Surrogate-model predictions for known or invented materials (not calculations):

Compound  Symmetry  Method  low-frequency dielectric constant
HgNa8S6  P2221, no. 17  ML-DFT (r2SCAN)  8.9
SnNi2ZrScSb  R3m, no. 160  ML-DFT (r2SCAN)  23.5
Mg2CuF6  P42/mnm, no. 136  ML-r2SCAN and HSE06  5.43
Ca16Y4Co9O40  C2  ML-r2SCAN and HSE06  14.8
RuBa3NaO6  R-3c, no. 167  ML-DFT (r2SCAN)  15.9
Cr2Gd4O9  P-3c1, no. 165  ML-r2SCAN+U and HSE06  16.4
Rb3NaW2O8  P-3m1  ML-DFT (r2SCAN)  8.0
NbTiSbO6  P-1, no. 2  ML-r2SCANh  43.8
Sr3BaTe4O16  Pbcm, no. 57  ML-DFT (r2SCAN)  11.7
Tm2S3  R-3  ML-DFT (r2SCAN)  13.5
Cr4MgCu2S8  R-3m, no. 166  ML-r2SCAN and HSE06  13.4
Ge4SiO4TeSe5  P-4, no. 81  ML-DFT (r2SCAN)  5.89
ordered ZnTe0.5Se1.5  Cc, no. 9  ML-DFT (r2SCAN)  13.6
CdNbVO6  P3  ML-DFT (r2SCAN)  29.2
Te7O26P2  P321, no. 150  ML-r2SCAN+U  13.2
CoTlF4  C2/c, no. 15  ML-r2SCAN+U and HSE06  15.2